a film of gallium phosphide (110) on molybdenum diselenide (0001) was studied in ML-r2SCAN+rVV10 with HSE06 band edges, where its valence offset (film less substrate) equals -0.4 eV.